# A fitted model's guesses for materials that may not exist (not calculations)

When the (100) surface of MoTe2O7 in Pmn21 (from the bulk band edges) is calculated with ML-r2SCAN, the ionization potential (IP) is 7.84 eV.

When the (101) face of S1 Te2 Y2 in Immm (from the bulk band edges) is calculated with ML-HSE06, the ionization potential (IP) is 5.46 eV.

We ran ML-HSE06 on the (351) surface of Rb4SiGeO6 in Fmmm (from the bulk band edges) and found that its ionization potential (IP) is 4.77 eV.

When the (010) surface of AgBi2F12 in C2/c (from the bulk band edges) is calculated with ML-r²SCAN+rVV10, the ionization potential (IP) is 9.89 eV.

When the (010) face of Mg1 Nb1 O4 Rb1 in Pna21 (from the bulk band edges) is calculated with ML-r2SCAN, the ionization potential (IP) is 6.81 eV.

When the (010) face of As1 O6 Sb3 in Pmc21 (from the bulk band edges) is calculated with ML-HSE06, the ionization potential (IP) is 6.69 eV.

We ran ML-r2SCAN on the (0001) surface of Sr2Be2PdW2O10 in R32 (from the bulk band edges) and found that its ionization potential (IP) is 3.93 eV.

We ran ML-r2SCAN on the (001) face of Ba1 O5 Sr2 Ti1 in Immm (from the bulk band edges) and found that its ionization potential (IP) is 2.84 eV.

When the (100) surface of LaTmO2Te in I4mm (from the bulk band edges) is calculated with ML-r²SCAN+U (remark: 4f levels left out), the ionization potential (IP) is 3.94 eV.

We ran ML-HSE06 on the (11-1) face of O5 Ta1 V1 in C2/c (from the bulk band edges) and found that its ionization potential (IP) is 9.92 eV.

We ran ML-r2SCAN on the (102) face of La1 Na1 O4 Sn1 in P4/nmm (from the bulk band edges) and found that its ionization potential (IP) is 5.72 eV.

When the (100) face of Mn2 O3 Se2 Y2 in P-1 (from the bulk band edges) is calculated with ML-HSE06, the ionization potential (IP) is 5.03 eV.

When the (110) surface of GeTiO3 in C2/c (from the bulk band edges) is calculated with ML-HSE06, the ionization potential (IP) is 6.31 eV.

We ran ML-r2SCAN on the (130) surface of CsLuF4 in Cmcm (from the bulk band edges) and found that its ionization potential (IP) is 7.69 eV.

We ran ML-HSE06 on the (210) face of Ca1 Mg1 Mo2 O12 Sr4 in P21/c (from the bulk band edges) and found that its ionization potential (IP) is 7.18 eV.

When the (10-1) surface of Sn2P2Se6 in P21/c (from the bulk band edges) is calculated with ML-HSE06, the ionization potential (IP) is 5.73 eV.